Estimates, from a fitted model

# ML-estimated Debye temperature [K]
Y6FeSb1.7As0.3 = 257
Tb0.86W0.14 = 168
Te6Mo6As = 178
TaSe1.61S0.39 = 200
Co6BMo6 = 483
LuPtCu4 = 272
Hg0.92Zn0.08Se = 151
P4/nmm LuNiAs2 = 265
Zr2GaC = 472
LuCuP2 = 303
Ti3InGa14Ni6 = 374
Fe0.69Ga0.31 = 389
Pr3In0.02Sn12.98Pd4 = 217
Al3VS4 = 433
BaCd3Ru4O12 = 411
LaNi2P0.74Ge1.26 (I4/mmm, no. 139) = 339
Cd3Bi2Se2 = 144
FeAs2S4 (Pnma, no. 62) = 261
KSr3MoS6 = 236
LuSi2Pt = 327
Si7Re3 (Im-3m, no. 229) = 510
LaCr4Sb12 = 255
Sn2Pd3B = 240
RbCuHfTe3 = 153
TlNi0.75Fe1.25Se3 = 171
W3In0.5Ni1.5N = 328
LuIn2Co5 = 289
Be2GeTe4 = 238
NaKPdC2 (P-3m1, no. 164) = 253
Ce3ZrMn4.75Rh0.25 = 225
CsPr2AgTe4 = 160
GdMoAl4Si2 (P4/mmm, no. 123) = 437